Neural-network predictions (not calculations).

formula; symmetry; system; theory; remark; result
monolayer α-In2Se3 (tetrahedral In down) contacted by Ru(0001); -; -; ML-r2SCAN+rVV10 with HSE06 band edges; this method failed a lab check; electron barrier 0.1 eV
Rb2WCl4F2; C2/m; -; ML-r2SCAN+U+rVV10; -; estimated band gap 2.1 eV
MoPd2Te2 (0 1 0); Ibam; -; ML-r²SCAN; -; adsorption energy of CO by r2SCAN -0.6 eV
Ca4AlSiOs5W9; P4/mmm; -; ML-r²SCAN; -; shear modulus 68 GPa
CaSc2O4 (1 3 0); Cmcm; -; ML-r²SCAN; -; adsorption energy of CO by r2SCAN -0.5 eV
Ti2N; I41/amd; -; ML-r²SCAN; -; phonon-limited resistivity at 300 K 38 μΩ cm
Ba4RuZn5; P4/mmm; -; ML-r²SCAN; -; plasma frequency 3.3 eV
Cu3Ca; Cmcm; copper interstitial migration, path: the easiest; ML-r2SCAN on a learned potential's paths; -; migration barrier 0.2 eV
LaPd2Ge2; I4/mmm; Ge and Pd on each other's sites, charge: 0; ML-r²SCAN; -; energy to exchange two nearby atoms 1.2 eV
RbPbInCl6 (10-10); P-31c; -; ML-r2SCAN+rVV10; -; ionization energy 7.1 eV
Y8CO4P3; R-3m; -; ML-r²SCAN; -; estimated band gap 0.0 eV
CdS(000-1) covered by TiRh3; -; -; ML-r²SCAN; -; interface energy 0.3 J/m²
Sc5ZnGa3; P63/mcm; neutral vacant gallium site, Ga-rich; ML-r²SCAN; -; formation energy 2.6 eV
BaTbAgS3; C2/m; -; ML-r2SCAN+rVV10; without LO-TO splitting; highest zone-center phonon frequency 293 cm-1
Nb2CuSi2Mo; Fm-3m; neutral Mo vacancy, Mo-rich; ML-r²SCAN; -; formation energy 1.5 eV
Ca2BiTiO6; Cmc21; -; ML-r2SCAN+U; without LO-TO splitting; highest zone-center phonon frequency 764 cm-1